Estimated by a model fitted to DFT

Pna21 ZnCl2(010) on F-43m GaP(110) / ML-predicted r²SCAN+rVV10 / work of separation: 0.59 J/m²
I4/mmm TaNi2(112) on Pcca BiGaO3(100) / ML-predicted r²SCAN+rVV10 (remark: this method failed a lab check: work of separation) / work of separation: 2.72 J/m²
cubic NiAl (110)/cubic HgF2 (110) stack / ML-predicted r²SCAN+rVV10 (remark: this method failed a lab check: work of separation) / work of separation: 2.88 J/m²
R-3m PdCoO2(01-12) on I41/amd TbVO4(100) / ML-predicted r²SCAN+rVV10 (remark: this method failed a lab check: work of separation) / work of separation: 1.15 J/m²